{"formula": "ZrO5Se", "sg": "C2/c", "xc": "ML-DFT-r2SCAN", "effective mass of holes [m0]": 2.7}
{"formula": "Au17PtAlZr3", "sg": "Fd-3m", "xc": "ML-DFT-r2SCAN", "bulk modulus K [GPa]": 156}
{"formula": "K4Hf3Zr9N16", "sg": "P4mm", "case": "(102) surface", "xc": "ML-DFT-r2SCAN", "surface energy [J m⁻²]": 1.3}
{"formula": "molybdenum trioxide (100)/Pd3B(010) stack", "xc": "ML-r²SCAN+rVV10", "remark": "this method failed a lab check", "interface separation energy [J m⁻²]": 1.1}
{"formula": "LiSr3Be3B3O9F4", "sg": "R3m", "case": "T/K = 300", "xc": "ML-DFT-r2SCAN", "monoisotopic lattice thermal conductivity [W/(m·K)]": 1.6}
{"formula": "Sc22Al9.2Y8.8O60 glass", "xc": "an ML model of a learned potential", "density [g cm⁻³]": 4.0}
{"formula": "In2MnI4", "sg": "I-42m", "xc": "ML-r²SCAN+U+rVV10", "me* [m0]": 0.7}
{"formula": "NiBiTe", "sg": "P3m1", "xc": "ML-r²SCAN+rVV10", "bare plasma frequency ωpl [eV]": 5.4}
{"formula": "In0.9375Al0.0625As0.5P0.5/InxAl1−xAs (x = 0.5) interface (substrate: InP(001))", "xc": "ML-HSE06 with spin–orbit coupling", "remark": "this method failed a lab check", "ΔEv (In0.9375Al0.0625As0.5P0.5 relative to In0.5Al0.5As) [eV]": 0.1}
{"formula": "Cu6Hf2Mg", "sg": "P3m1", "xc": "ML-DFT-r2SCAN", "ΔEf [eV atom⁻¹]": -0.1}
{"formula": "BRh2Zn", "sg": "Fm-3m", "xc": "ML-DFT-r2SCAN", "bare plasma frequency ωpl [eV]": 5.5}
{"formula": "BiRhBa4", "sg": "C2/c", "xc": "ML-DFT-r2SCAN", "bare plasma frequency ωpl [eV]": 1.4}
{"formula": "Na2SiB2O6 (0001) surface", "sg": "R-3m", "xc": "ML-RPBE", "N adsorption energy (RPBE) [eV]": 3.2}
{"formula": "Al2Rb4S5", "sg": "P-1", "xc": "ML-DFT-HSE06", "electronic contribution to the dielectric constant": 3.3}
{"formula": "crystalline MoZrC2 gate electrode on amorphous zirconia", "xc": "ML-DFT-r2SCAN", "remark": "a learned potential made the glass", "W_sep (unrelaxed) [J m⁻²]": 2.0}
{"formula": "Al7Au3Lu", "sg": "R-3c", "xc": "ML-DFT-r2SCAN", "shear modulus G [GPa]": 68}
{"formula": "AlCdAsSe", "sg": "R3m", "case": "antisite arsenic on the selenium sublattice", "xc": "ML-DFT-HSE06", "remark": "further charges may be stable", "acceptor ionization energy (-1/0) [eV]": 0.6}
{"formula": "YIr2 on a β-Ga2O3(-201) substrate", "xc": "ML-r²SCAN with HSE06 band edges", "remark": "this method failed a lab check", "Schottky barrier height for electrons [eV]": 0.0}
{"formula": "W2Ni27CuCa3", "sg": "P1", "xc": "ML-DFT-r2SCAN", "ΔEf [eV atom⁻¹]": 0.0}
{"formula": "RuIn2O6", "sg": "I-42m", "xc": "ML-DFT-r2SCAN", "ΔEf [eV atom⁻¹]": -1.3}
{"formula": "Sn16Cu47Ni (110) surface", "sg": "Cm", "xc": "ML-RPBE", "H adsorption energy (RPBE) [eV]": -0.2}
{"formula": "Ho2Mg3AgAs4", "sg": "P3m1", "xc": "ML-DFT-r2SCAN", "bulk modulus K [GPa]": 70}
{"formula": "Ba4CrV3O12", "sg": "Im-3m", "xc": "ML-r²SCAN+U", "effective mass of holes [m0]": 4}
{"formula": "orthorhombic MoRb2O4", "sg": "Pnma", "xc": "ML-DFT-HSE06", "estimated band gap Eg [eV]": 6.2}